| formula | space group | case | method | remark | result |
|---|---|---|---|---|---|
| In₁₅Te₈₅ glass | - | - | ML-r²SCAN+rVV10 | a learned potential made the glass | gravimetric density 5.78 g/cm³ |
| bilayer CdBr(SeH) | - | - | ML-r²SCAN+rVV10 | this method failed a lab check | work of adhesion 0.239 J m-2 |
| PbS(111) [Fm-3m] deposited on MoSe₂(0001) [P6₃/mmc] | - | - | ML-r²SCAN+rVV10 with HSE06 band edges | - | VBM of PbS relative to MoSe₂ 1.07 eV |
| MoSi₂(001) [I4/mmm] deposited on GdTaO₄(001) [P2/c], fit 3 | - | - | ML-r²SCAN+rVV10 with HSE06 band edges | this method failed a lab check; 4f levels left out | φBn 1.12 eV |
| MnSnOSr | Pca2₁, No. 29 | - | ML-r²SCAN+rVV10 | without LO-TO splitting | top zone-centre optical mode 475 cm^-1 |
| Sr₄CuSi₃Bi₈Au₄ | F-43m, No. 216 | - | ML-r²SCAN+rVV10 | - | predicted Eg 0.00 eV |
| amorphous SiO₂/HfO₂ interface modified by an oxide layer of 75 at.% W and 25 at.% Tm on a cation basis | - | - | ML-DFT (r2SCAN) | a learned potential made the glass; this method failed a lab check; the HfO2 is largely crystalline | ΔVt -0.142 V |
| Zn2BiSe4 | I-4 | (112) surface | ML-r²SCAN+rVV10 | - | surface energy per unit area 0.33 J m-2 |
| amorphous Na83Ga17 oxide | - | - | ML-r²SCAN+rVV10 | a learned potential made the glass | formation energy -1.80 eV atom⁻¹ |
| (111) TiTaMo₄ surface | P4/mmm, No. 123 | - | ML-DFT (r2SCAN) | - | surface energy per unit area 3.07 J m-2 |
| Rh(111) on Ti2N(101) (anti-rutile structure) | - | - | ML-r²SCAN+rVV10 | this method failed a lab check | interfacial work of separation 4.29 J m-2 |
| Fm-3m Ag(111) on P4/nmm PrOBr(001) | - | - | ML-r²SCAN+rVV10 with HSE06 band edges | this method failed a lab check; 4f levels left out | φBn 1.56 eV |